Cs4Zn2PbSn in Ima2, #46, T = 300 K
functional: ML-r2SCAN
isotopically pure lattice thermal conductivity: 0.318 W/(m K)

Fe2O(SO4)2 in Cmce, at 300 K
functional: ML-r2SCAN+U
isotopically pure lattice thermal conductivity: 1.98 W/(m K)

SrAg2SnSeS3 in P1, #1, T = 300 K
functional: ML-r2SCAN+rVV10
isotopically pure lattice thermal conductivity: 0.60 W/(m K)

Cu2MgSnTe2S2 in C2, #5
functional: ML-r2SCAN+rVV10
mean lattice thermal conductivity with one isotope of each element at 300 K by the Boltzmann equation in r2SCAN: 4.8 W/(m K)

C4H3CuI2N2 in P21/c, #14
functional: ML-r2SCAN+rVV10
mean lattice thermal conductivity with one isotope of each element at 300 K by the Boltzmann equation in r2SCAN: 1.02 W/(m K)

La2CuS4 in P21/c, #14, T = 300 K
functional: ML-r2SCAN
isotopically pure lattice thermal conductivity: 0.79 W/(m K)

LuF3 in Pm-3m, #221, T = 300 K
functional: ML-r2SCAN
isotopically pure lattice thermal conductivity: 4.8 W/(m K)

BiCuS2 in P3m1, #156, T = 300 K
functional: ML-r2SCAN
isotopically pure lattice thermal conductivity: 1.72 W/(m K)

KPrTe2 in P-3m1, #164, T = 300 K
functional: ML-r2SCAN+rVV10
isotopically pure lattice thermal conductivity: 2.84 W/(m K)

BaGd2S4 in I-42d, #122, T = 300 K
functional: ML-r2SCAN+rVV10
isotopically pure lattice thermal conductivity: 1.64 W/(m K)

benitoite-type BaZrSi3O9, T = 300 K
functional: ML-r2SCAN
isotopically pure lattice thermal conductivity: 2.71 W/(m K)

Sc3GaS6 in R3
functional: ML-r2SCAN
mean lattice thermal conductivity with one isotope of each element at 300 K by the Boltzmann equation in r2SCAN: 1.80 W/(m K)

BeSiN2 in I-42d, #122, T = 300 K
functional: ML-r2SCAN
isotopically pure lattice thermal conductivity: 182 W/(m K)

Mg9Al7AsO22 in Pccn
functional: ML-r2SCAN+rVV10
mean lattice thermal conductivity with one isotope of each element at 300 K by the Boltzmann equation in r2SCAN: 17.0 W/(m K)

Ba5HfNb2Si2O17 in P-31m, #162, T = 300 K
functional: ML-r2SCAN+U
isotopically pure lattice thermal conductivity: 2.45 W/(m K)

AgZn2AlTe4 in I-42m, #121, T = 300 K
functional: ML-r2SCAN
isotopically pure lattice thermal conductivity: 4.4 W/(m K)

Sn2TeS in Pmna, temperature: 300
functional: ML-r2SCAN+rVV10
mean lattice thermal conductivity with one isotope of each element at 300 K by the Boltzmann equation in r2SCAN: 1.24 W/(m K)

Rb3TiOF5 in I4mm, at 300 K
functional: ML-r2SCAN
isotopically pure lattice thermal conductivity: 1.04 W/(m K)

Hf2TiS6 in C2/m
functional: ML-r2SCAN+rVV10
mean lattice thermal conductivity with one isotope of each element at 300 K by the Boltzmann equation in r2SCAN: 4.3 W/(m K)

Sm3(LaO3)S3 in P-1, #2, T = 300 K
functional: ML-r2SCAN
isotopically pure lattice thermal conductivity: 5.8 W/(m K)

Sm2V5InSe8O9 in P-4, #81
functional: ML-r2SCAN
mean lattice thermal conductivity with one isotope of each element at 300 K by the Boltzmann equation in r2SCAN: 1.60 W/(m K)

La3InO6 in Cmc21, #36, T = 300 K
functional: ML-r2SCAN
isotopically pure lattice thermal conductivity: 3.14 W/(m K)

YB3O6 in R3, #146, temperature: 300
functional: ML-r2SCAN
mean lattice thermal conductivity with one isotope of each element at 300 K by the Boltzmann equation in r2SCAN: 11.2 W/(m K)

CsKGeS2 in P-1, #2, temperature: 300
functional: ML-r2SCAN+rVV10
mean lattice thermal conductivity with one isotope of each element at 300 K by the Boltzmann equation in r2SCAN: 0.54 W/(m K)